Calculated results with some random noise added

approximate DFT-HSE06 predicts that the S–Si complex (S<sub>As</sub>–Si<sub>Ga</sub>) in cubic gallium(III) arsenide has a binding energy (positive if they attract) (between neutral defects) of 0.43 eV.